Approximate values: calculated results with some random noise added.

Going by approximate r²SCAN, the interface segregation energy with respect to a bulk-like site in InP for the Zn-for-Al or Zn-for-In substitution at the heterointerface of In0.5Al0.5As on (001)-oriented InP (incorporated dose: 0.72x10^14 at/cm2) should be about 0.0 eV.
Note that the approximate r²SCAN energy difference, bulk interstitial in Si0.25Ge0.75 minus principal interface site for O_i at the Ge/Si0.25Ge0.75(001) heterointerface (incorporated dose: 1.59x10^14 at/cm2) (remark: the alloy is an ordered stand-in) is about -0.06 eV.
The ΔE relative to the closest pair (lowest found, q = +2, d = 3.64 Å) that approximate r²SCAN assigns to the fluorine–fluorine complex (F_O–F_O) in cubic scandium(III) oxide (Ia-3, no. 206) is 0.0 eV.
Based on approximate r²SCAN+rVV10 with HSE06 band edges, the valence band offset Ev(Ac2O3) − Ev(CaCd2Sb2) for a trigonal Ac2O3 (0001)/trigonal CaCd2Sb2 (0001) junction is estimated at -2.24 eV.
For the zinc–tin complex (Zn_Si–Sn_Si) in c-elemental silicon, approximate HSE gives the binding energy for (Sn_Si-Zn_Si)^{-} formed from Sn_Si^{0} + Zn_Si^{-} (positive = bound) as about 0.18 eV.
Based on approximate HSE, the three-dimensional migration energy for interstitial argon (Ar_i) diffusion in zinc-blende ZnSe (neutral) is estimated at 0.9 eV.
The table lists the approximate r²SCAN+rVV10 with HSE06 band edges conduction band offset Ec(MgAl2Se4) − Ec(GeS) for a MgAl2Se4/GeS heterobilayer as -0.99 eV.
We report the approximate r²SCAN interface segregation energy with respect to a bulk-like site in GaP for Li (interstitial) at the boundary between the GaP layer and the underlying Si(001) (incorporated dose: 1.69x10^14 at/cm2) as -0.47 eV.
The approximate HSE functional places the metastable transition level ε(2-/3-) measured from the VBM for the gallium–beryllium complex (Ga_Sb–Be_Ga) in zinc-blende gallium(III) antimonide (F-43m, no. 216) at 1.08 eV.
For reference, the approximate HSE band offset shift (In0.5Al0.5As − InP) for the Sc-for-Al or Sc-for-In substitution at the heterointerface of In0.5Al0.5As on (001)-oriented InP (incorporated dose: 1.43x10^14 at/cm2) is about 0.0 eV.
Q: What is the approximate r²SCAN (VASP, relaxed, spin orbit: False) ΔΦBn for the indium dopant replacing silicon at site 1 of atomic plane 2 (coordinated by 4 Si) at the interface between silicon and amorphous Ti0.50Si0.50, sample 1? A: 0.29 eV.
For reference, the approximate r²SCAN transition level ε(+/0) measured from the VBM for the zinc–silicon complex (Zn_In–Si_In) in c-indium sesquioxide is 0.90 eV.
